# Output of a DFT surrogate for real and hypothetical materials (not simulated directly)

Within ML-r2SCAN+rVV10, cubic NaF(100)/α-Mg3As2(110) (remark: this method failed a lab check) is found to have a work of separation of 0.52 J/m².

orthorhombic Cu3Sn(100)/tetragonal SnO2(100) was studied in ML-r2SCAN+rVV10 (remark: this method failed a lab check), where its work of separation equals 1.16 J/m².

Within ML-r2SCAN+rVV10, MAX-phase Ti2AlN(0001)/orthorhombic BiVO4(001) (remark: this method failed a lab check) is found to have a work of separation of 3.78 J/m².

I4/mmm Ba2HfS4(001) on I4/mmm La2O2Te(101) was studied in ML-r2SCAN+rVV10 (remark: this method failed a lab check), where its work of separation equals 0.75 J/m².

Within ML-r2SCAN+rVV10, hexagonal La(0001)/hexagonal V2AlC(0001) (remark: this method failed a lab check) is found to have a work of separation of 3.01 J/m².

Within ML-r2SCAN+rVV10, orthorhombic KNbO3(100)/CsCl-type LiTl(100) (remark: this method failed a lab check) is found to have a work of separation of 0.99 J/m².

cubic Nb3Pt(100)/cubic Si(111) was studied in ML-r2SCAN+rVV10 (remark: this method failed a lab check), where its work of separation equals 3.89 J/m².

Within ML-r2SCAN+rVV10, cubic BaMoO3(110)/cubic SrF2(111) (remark: this method failed a lab check) is found to have a work of separation of 1.04 J/m².

hexagonal Ru(10-11)/monoclinic SrGa4O7(001) was studied in ML-r2SCAN+rVV10 (remark: this method failed a lab check), where its work of separation equals 2.04 J/m².

hexagonal Re(10-10)/cubic Na2Se(110) was studied in ML-r2SCAN+rVV10 (remark: this method failed a lab check), where its work of separation equals 1.28 J/m².

Within ML-r2SCAN+rVV10, cubic SrTiO3(110)/perovskite PrScO3(100) (remark: this method failed a lab check) is found to have a work of separation of 2.97 J/m².

Within ML-r2SCAN+rVV10, P-3m1 Ag2F(10-10) on R-3 Ba2BiSbO6(11-20) (remark: this method failed a lab check) is found to have a work of separation of 1.16 J/m².